Estimates, from a fitted model

Columns: ML-estimated Young modulus [gigapascals]; ML-estimated highest phonon frequency [cm⁻¹]
Al0.335Fe0.335Mn0.0495Ta0.2805 is 250 410
Re0.18Mo0.82C is 555 710
AlMo2C is 280 620
Yb2S3O12 is 66 1300
BH3Li3O12P3 is 67 2200
Lu2Ge0.5Si0.5O5 is 180 970
Ta0.23Fe0.77 is 240 300
ordered YbSe2.5S6.5 is 23 470
AgSb3 (space group Im-3, no. 204) is 54 150
Dy3Nb0.3Ta0.7O7 is 200 860
Hf2GeC is 250 580
P4Cu9 is 110 330
Pt3N7 is 350 1100
Ce0.02La0.98Fe4Sb12 is 140 250
LaAl0.13Ni4.87 is 160 300
Mn2Ag is 120 250
Cs3Nb3H5C is 39 1900
Ni5Yb3 is 100 240
Fe2WB4 is 420 850
Zr0.12V0.88C is 440 760
Ti2AlC0.48N0.52 is 290 650
MgAs is 76 300
GeMn0.05NiTi0.95 is 220 330
FeHf is 240 200